Approximate values from a learned model for possibly hypothetical materials:

| Compound | Symmetry | Functional | Largest principal value of ωp [eV] |
|---|---|---|---|
| Y6C3Mg2 | C2/m, monoclinic | ML-r2SCAN | 2.27 |
| CaAu8Sc3 | R3m, rhombohedral | ML-r2SCAN | 3.84 |
| LaAg2As2 | I4/mmm, tetragonal | ML-r2SCAN | 4.80 |
| NaCoNpSe3 | P4mm, tetragonal | ML-r2SCAN | 1.77 |
| SrCu3P2 | C2/m, monoclinic | ML-r2SCAN | 3.61 |
| HfRuCuZn | P4mm, tetragonal | ML-r2SCAN | 5.23 |
| La2Mg2Rh | I4/mmm | ML-r2SCAN | 4.04 |
| Ba6CaPtAg2 | P21/c | ML-r2SCAN | 1.65 |
| Ni2VCo3 | R-3m, rhombohedral | ML-r2SCAN | 3.57 |
| La2In3Ge3 | Pmmm, orthorhombic | ML-r2SCAN | 6.33 |
| TiIr9N2 | P4/mmm, tetragonal | ML-r2SCAN | 5.84 |
| SrCrFe6Pd16 | Pbam, orthorhombic | ML-r2SCAN | 3.30 |
| Ba2RuC2 | P-3m1 | ML-r2SCAN | 3.32 |
| La3Sr7Cu4 | C2/m, monoclinic | ML-r2SCAN | 1.87 |
| TaNi2Pd6W | Pm, monoclinic | ML-r2SCAN | 3.82 |
| La2N3Al4Ge | P-4m2, tetragonal | ML-r2SCAN | 4.81 |
| Ca3Ni6Ge5 | Immm, orthorhombic | ML-r2SCAN | 4.29 |
| Zr3Sc11Si10C2 | Pm | ML-r2SCAN | 2.93 |
| Sc6OsSe2 | P-62m, hexagonal | ML-r2SCAN+rVV10 | 2.13 |
| Sr2Pt4GeS3 | P-4m2, tetragonal | ML-r2SCAN | 3.85 |
| W2Mo2Ge2C | C2/m, monoclinic | ML-r2SCAN | 4.64 |
| Gd2NiCu | Amm2, orthorhombic | ML-r2SCAN | 4.30 |
| Mn3ZnCN | P-3m1 | ML-r2SCAN | 2.74 |
| TaCoIn5 | P4/mmm | ML-r2SCAN | 4.49 |
| Fe4GaIr3 | I4/mmm, tetragonal | ML-r2SCAN | 4.52 |
| YSe (yttrium monoselenide) | Cmcm, orthorhombic | ML-r2SCAN | 4.00 |
| V2Mn3Ga3 | Immm | ML-r2SCAN | 3.36 |
| HfMg4Zr8Sc | Cm | ML-r2SCAN | 2.47 |
| Sc4Mg3In | R-3m, rhombohedral | ML-r2SCAN | 3.02 |
| AgZn5Si6 | Cmmm, orthorhombic | ML-r2SCAN | 7.72 |
| Ni2PtSn2 | Pm | ML-r2SCAN | 5.47 |
| LaCuAlGe2 | I-4m2, tetragonal | ML-r2SCAN | 5.64 |